Crystal & Space group & Theory & K0 [GPa] \\
\hline
triclinic Ca3Na2Si6O16 & P-1, triclinic & ML-r²SCAN & 76 \\
hexagonal Hg2NiTi6 & P-62m, hexagonal & ML-r²SCAN & 119 \\
tetragonal ScSrSb & I4/mmm, tetragonal & ML-r²SCAN & 45.7 \\
orthorhombic Ca2TeS4 & Fdd2, orthorhombic & ML-r²SCAN & 37.0 \\
rhombohedral Pt39Al6Sr11Ba4 & R-3m, rhombohedral & ML-r²SCAN & 125 \\
rhombohedral Pt2Pr3 & R-3, rhombohedral & ML-r²SCAN & 70 \\
Ta4ZnSi & P4/mcc & ML-r²SCAN & 212 \\
hexagonal Be2Pt3Y & P6/mmm, hexagonal & ML-r²SCAN & 182 \\